{"compound": "hexagonal InGaO3 (10-12) on top of Td-WTe2 (001)", "method": "ML-r²SCAN+rVV10", "remark": "this method failed a lab check", "separation work [J m⁻²]": 0.39}
{"compound": "hexagonal MgTe (10-10) on top of tetragonal FeGa3 (001)", "method": "ML-r²SCAN+rVV10", "remark": "this method failed a lab check", "separation work [J m⁻²]": 1.05}
{"compound": "tetragonal copper cadmium tin sulfide", "space_group": "#121", "system": "(001) face", "method": "ML-r²SCAN", "VBM depth below vacuum [eV]": 5.14}
{"compound": "CaY2Ta2O9", "space_group": "Cmc21", "method": "ML-r²SCAN", "remark": "without LO-TO splitting", "highest optical phonon frequency at Γ [1/cm]": 878}
{"compound": "Na3BiO3", "space_group": "I-43m", "system": "(100) surface", "method": "ML-r²SCAN", "VBM depth below vacuum [eV]": 4.44}
{"compound": "rhombohedral V2NiBi2Mo3S10", "space_group": "#166", "system": "(10-11) face", "method": "ML-r²SCAN", "adsorption energy E_ads of C at the r2SCAN level [eV]": 3.26}
{"compound": "orthorhombic GdAgSb2", "space_group": "#57", "method": "ML-r²SCAN", "shear modulus [GPa]": 33.9}
{"compound": "orthorhombic ScCo2BiSe4Br2", "space_group": "#62", "method": "ML-r²SCAN+rVV10", "remark": "without LO-TO splitting", "highest optical phonon frequency at Γ [1/cm]": 284}